| Formula | Symmetry | System | Theory | Surface formation energy [J/m^2] |
|---|---|---|---|---|
| MnGaAl14 | P2/m | (11-1) surface | ML-r2SCAN meta-GGA | 0.96 |